Please note that all values here are machine-learned estimates of the indicated method's results, not actual calculations or measurements. Some random noise has been added.

The predicted association energy (energy released on pairing, with all species neutral) for a complex of interstitial Pd and the Zn vacancy at nearest-neighbour separation in zinc-blende ZnSe, using surrogate HSE06, is 3.2 eV.
For interstitial Cr directly beside O at a site normally held by P in GaP (F-43m), the pair binding energy (neutral charge states, negative if unbound) at the surrogate HSE06 level of theory is about 0.87 eV.
Within surrogate HSE06, the pair binding energy for the nearest-neighbour configuration of an interstitial O atom and a vacancy on the O sublattice in HfO2 (P21/c) (remark: all defects neutral) comes to about 7.83 eV.
Surrogate HSE06 puts the defect binding energy (pair and separate parts all uncharged, positive means bound) for As at a site normally held by O adjacent to interstitial Ag in HfZrO4 at about 3.31 eV.
Surrogate HSE06 predicts the pair binding energy (energy of the isolated neutral defects minus that of the neutral pair) for a single Hf interstitial next to the S_O substitutional defect in HfO2 (P21/c) to be 1.02 eV.
The defect-defect binding energy obtained with surrogate HSE06 for the nearest-neighbour configuration of an extra vanadium atom between lattice sites and the Zr-on-Ge substitution in rutile GeO2 (remark: all defects neutral) is 0.86 eV.
This section concerns the 1NN complex of substitutional Mg on the Ce site with the Cu_Ce substitutional defect in fluorite CeO2, whose binding energy (cost of moving the two defects far apart, all species neutral) in surrogate HSE06 is 0.5 eV.
For Hf at a site normally held by B immediately neighbouring N substituting for As in zinc-blende BAs (remark: all defects neutral), the binding energy expected from surrogate HSE06 is about 2.8 eV.
